Estimates from a network trained on simulations for materials that may not exist

CsTlAlBi [Pbcm], (111) surface / ML-r2SCAN+rVV10 / electron work function 2.8 eV
interface between crystalline Ru₃Ti and a-ZrO₂, interfacial oxygen 2 nm⁻² / ML-r2SCAN (remark: a learned potential made the glass) / rigid work of separation 3.4 J/m2
ZrSb2S7 [Fddd], (111) surface, from the bulk band edges / ML-r2SCAN+rVV10 / VBM depth below vacuum 5.8 eV
non-crystalline La₂O₃-SiO₂-Nb₂O₅ (molar ratio 60.7:29.1:10.3) / ML-r2SCAN (remark: a learned potential made the glass) / total dielectric constant (electronic + ionic) 22
P-6m2 ZrTe(10-10) on R-3c InF3(0001) / ML-r2SCAN+rVV10 with HSE06 band edges (remark: this method failed a lab check) / Schottky barrier height for electrons 0.9 eV
Sr–AlGaN₂ (0001) interface / ML-r2SCAN with HSE06 band edges (remark: this method failed a lab check) / Schottky barrier height for electrons 0.7 eV
R3̄c IrF₃ (101̄1)/Pnma Sb₂Se₃ (101) interface / ML-r2SCAN+rVV10 with HSE06 band edges / VBM of the film relative to the substrate -0.5 eV
TiAl3Fe15Co5 [Amm2], (010) surface / ML-r2SCAN / surface energy 2.4 J/m2